Approximate values from a learned model for known or invented materials (not first-principles results)

Compound; Space group; Method; Reflectivity below the band gap
orthorhombic AgYZrSe4 (silver yttrium zirconium selenide); Imma; ML-r2SCAN and r2SCAN+rVV10; 0.245
tetragonal Rb6MnW3Br19Cl; P4/nmm; ML-HSE06 hybrid DFT; 0.101
monoclinic Ba3Sr3Sc2P4O19; C2/c; ML-HSE06 hybrid DFT; 0.074
Na2TlCuSe2; Pnnm; ML-r2SCAN meta-GGA; 0.219
rhombohedral Li3MoO3F3; R3; ML-r2SCAN meta-GGA; 0.0642
monoclinic Al2Ga7B2N11; C2/m; ML-HSE06 hybrid DFT; 0.138
monoclinic TiNb2WO10 (titanium niobium tungsten oxide); P21/m; ML-HSE06 hybrid DFT; 0.135
YInS3; Pnma; ML-HSE06 hybrid DFT; 0.201
CuMn5O12; C2/m; ML-PBEsol+U; 0.269
Ra6LuCu4W3O21; Pm; ML-r2SCAN and HSE06; 0.137
CrO3; Ama2; ML-r2SCAN and r2SCAN+rVV10; 0.107
rhombohedral Cu3Ti2Nb2O12 (copper titanium niobium oxide); R3c; ML-HSE06 hybrid DFT; 0.165
monoclinic ordered BaZr0.5Ti0.5Se3; Cm; ML-r2SCAN meta-GGA; 0.294
rhombohedral ordered Ba3As0.5P1.5; R3; ML-HSE06 hybrid DFT; 0.185
triclinic Y4Ge3O12; P-1; ML-HSE06 hybrid DFT; 0.092
SrBSe3; C2/m; ML-r2SCAN meta-GGA; 0.172
monoclinic NaCo2P3O10; P21/m; ML-HSE06 hybrid DFT; 0.0620
orthorhombic BaCuPuS3 (barium copper plutonium sulfide); Cmcm; ML-r2SCAN meta-GGA; 0.218
La2Y4Mg6O15; R3m; ML-HSE06 hybrid DFT; 0.090
triclinic SrMg2Si3W2O15; P1; ML-r2SCAN and HSE06; 0.079
tetragonal CaV2O4 (calcium vanadium oxide); I41/a; ML-PBEsol+U; 0.149
orthorhombic Sr2Ti5FeAs4O23; Fdd2; ML-r2SCAN+U and HSE06; 0.106
cubic Li8TiAs4 (lithium titanium arsenide); Fd-3m; ML-HSE06 hybrid DFT; 0.213
triclinic SrCuZn(PO4)2; P-1; ML-HSE06 hybrid DFT; 0.072
monoclinic Na2HfO3 (sodium hafnium oxide); C2/c; ML-r2SCAN meta-GGA; 0.082
Mg3In2Te6; R3; ML-HSE06 hybrid DFT; 0.185
SrBaCuO3; C2/m; ML-r2SCAN and HSE06; 0.125
orthorhombic CsBiSiO4; Imma; ML-r2SCAN meta-GGA; 0.091
CaTiZr3O9; P-6c2; ML-r2SCAN meta-GGA; 0.133
Y3NiAlS7; P21/c; ML-HSE06 hybrid DFT; 0.180
monoclinic P4MgO9; P2/c; ML-HSE06 hybrid DFT; 0.0528
triclinic Cs2Hg3Sn2S8 (cesium mercury tin sulfide); P-1; ML-HSE06 hybrid DFT; 0.139